- cubic Tl2PtCl6(110) on top of orthorhombic BeO2H2(011): ML-r2SCAN+rVV10 with HSE06 band edges VBO (Tl2PtCl6 − BeO2H2) 0.97 eV
- LuTa3O9 (Pnma), (201) surface: ML-r2SCAN ionisation energy 6.83 eV
- La2BaO4 (Pnma), hafnium-for-lanthanum substitution: ML-r2SCAN with HSE06 band edges (remark: further charges may be stable) (1+/0) defect level above the top of the valence band 4.53 eV
- amorphous Zr11.6Si9.3Ta6.6Al5.6O66.8: ML-r2SCAN (remark: a learned potential made the glass) εs 12.2
- Sc4Ag3N8 (Pm): ML-r2SCAN+rVV10 bulk modulus K 125 GPa
- Zn2Mg2TeSe3 (C2): ML-HSEsol static dielectric constant κ 7.9
- LaIn2Cu9 (R-3m): ML-r2SCAN estimated energy gap 0.00 eV
- Cu2CaO4 (Pnma): ML-r2SCAN bulk modulus K 128 GPa
- In0.25Ga0.75As0.1875P0.8125–Cd0.8125Zn0.1875S heterointerface, coherently strained to (001)-oriented AlAs0.375P0.625: ML-HSE06 with spin–orbit coupling (remark: this method failed a lab check) VBO (In0.25Ga0.75As0.1875P0.8125 − Zn0.1875Cd0.8125S) 1.00 eV
- Ta2O5 (C2/c): ML-r2SCANh static dielectric constant κ 30.4
- amorphous germanium-antimony-sulfur (24 at.% Ge, 43 at.% Sb and 33 at.% S): ML-r2SCAN+rVV10 (remark: a learned potential made the glass) material density 4.77 g cm⁻³
- Si2PtGa (Fm-3m), (110) surface: ML-r2SCAN surface energy 0.58 J/m2
- trigonal Sm2O2S(0001) on top of rhombohedral ZnTiO3(0001): ML-r2SCAN+rVV10 with HSE06 band edges (remark: 4f levels left out) VBO (Sm2O2S − ZnTiO3) 1.41 eV
- amorphous Y28.7Ta4.4P3.7O63.2: ML-r2SCAN (remark: a learned potential made the glass) εs 17.5
- amorphous B45.5O27.3N27.3: ML-r2SCAN with HSE06's shift (remark: a learned potential made the glass; this method failed a lab check) estimated Tauc gap 5.09 eV
- Ru3Sn (P-6m2): ML-revTPSS ΔEf 0.13 eV per atom
- BaSi6N8 (Imm2), magnesium-for-nitrogen substitution: ML-r2SCAN with HSE06 band edges (remark: further charges may be stable) (0/1−) defect level above the top of the valence band 3.35 eV
- P21/c HfO2(11-1) on P3121 Te(10-10): ML-r2SCAN+rVV10 (remark: this method failed a lab check) interface separation energy 0.37 J/m2
- GaCrPSe6 (P6322): ML-r2SCAN+rVV10 ΔEf -0.36 eV per atom
- Na3NdBr6 (R-3), (0001) surface: ML-r2SCAN+rVV10 (remark: 4f levels left out) ionisation energy 7.37 eV
- TiOS (P4/nmm): ML-r2SCAN ε_elec from r2SCAN 13.5
- NiMgGeO4 (Imma): ML-r2SCAN+U shear modulus 94 GPa
- AuNaS2 (R-3m): ML-r2SCAN+rVV10 bulk modulus K 37.7 GPa
- IrCuCaBa6(110) slab (P-4m2): ML-r2SCAN work function φ 2.34 eV